Formula; Functional; Remark; Band offset VBM(In₀.₁₈₇₅Al₀.₈₁₂₅As₀.₅P₀.₅) − VBM(In₀.₂₅Al₀.₂₅Ga₀.₅As) [eV]
In0.1875Al0.8125As0.5P0.5/In0.25Al0.25Ga0.5As on GaAs(110); ML-HSE06 + SOC; this method failed a lab check; -0.65